Estimates for ideal, clean interfaces

R-3m Bi2Te2Se(0001) on Fm-3m Ar(111) / estimated r2SCAN+rVV10 / work of separation: 0.15 J/m²
I4/mmm TiAl3(101) on Pm-3m FeRh(111) / estimated r2SCAN+rVV10 / work of separation: 4.23 J/m²
HfSi2(001) on top of Bi2Te2Se(0001) / estimated r2SCAN+rVV10 (remark: this method failed a lab check: work of separation) / work of separation: 0.55 J/m²
AuZn(100) on top of Bi2TeO5(100) / estimated r2SCAN+rVV10 (remark: this method failed a lab check: work of separation) / work of separation: 0.8 J/m²
P-3m1 MgBe2N2(0001) on R-3m NaLuS2(0001) / estimated r2SCAN+rVV10 / work of separation: 0.35 J/m²
TiAl(110) on top of CoGa(110) / estimated r2SCAN+rVV10 / work of separation: 3.26 J/m²
TaTe2(20-1) on top of LaGaO3(110) / estimated r2SCAN+rVV10 (remark: this method failed a lab check: work of separation) / work of separation: 0.33 J/m²
CaS(100) on top of Ba2PbO4(001) / estimated r2SCAN+rVV10 / work of separation: 0.57 J/m²
YIr2(111) on top of LaMg3(111) / estimated r2SCAN+rVV10 / work of separation: 3.81 J/m²
TbHg(100) on top of TmIn3(100) / estimated r2SCAN+rVV10 / work of separation: 2.38 J/m²
ZrSi(001) on top of YPd3(111) / estimated r2SCAN+rVV10 / work of separation: 3.01 J/m²
Sn(100) on Ti-ended Ti3AlC2(0001) (312 MAX structure) / estimated r2SCAN+rVV10 (remark: this method has passed no lab check, and failed one on pairs that react) / work of separation: 3.28 J/m²
I41/amd Sn(100) on Im-3m Ta(110) / estimated r2SCAN+rVV10 / work of separation: 3.01 J/m²
PtS2(0001) on top of Sr2Ge(100) / estimated r2SCAN+rVV10 / work of separation: 1.12 J/m²
Cu(100) on top of Ti6Ge5(010) / estimated r2SCAN+rVV10 / work of separation: 3.01 J/m²
ScF3(110) on top of SiSe2(010) / estimated r2SCAN+rVV10 / work of separation: 0.23 J/m²